{"formula": "Sr4MgSn5Sb2 (strontium magnesium tin antimonide)", "sg": "Pbam, No. 55", "case": "(201) face", "xc": "ML-RPBE", "RPBE-calculated chlorine adsorption energy ΔE_Cl* [eV]": -1.84}
{"formula": "Ti3NbN4", "sg": "Pm-3m", "case": "(100) surface", "xc": "ML-RPBE", "RPBE-calculated oxygen adsorption energy ΔE_O* [eV]": -0.85}